Ba$_2$CaSnSe$_4$ (P2/m), (001)-oriented surface, from the bulk band edges by ML-r2SCAN+rVV10 => ionization energy 2.79 eV
non-crystalline In$_{57}$Hf$_{43}$ by ML-DFT-r2SCAN (remark: a learned potential made the glass) => formation energy per atom (E$_{form}$) -0.03 eV atom⁻¹
KCaBiCl$_6$ (P-31c) by ML-r2SCAN+rVV10 => estimated energy band gap 4.68 eV
CrAlSi (Cmcm) by ML-DFT-r2SCAN => estimated energy band gap 0.00 eV
Ti3TaFe (C2/m), (110) surface by ML-DFT-r2SCAN => vacuum work function 3.83 eV
Sm6Sc2SnPd6O19 (Cm) by ML-DFT-r2SCAN => mean linear CTE at 300 K 7.3 10⁻⁶/K
HfO$_2$ (Pnma), chromium replacing hafnium (CrHf), in the growth that favours it most by ML-r2SCAN with HSE06 band edges (remark: further charges may be stable) => defect formation enthalpy with the Fermi energy at midgap 1.53 eV
α-CdP$_2$(100) on top of monoclinic ScNbO$_4$(010) by ML-r2SCAN+rVV10 (remark: this method failed a lab check) => interfacial work of separation 0.62 J m-2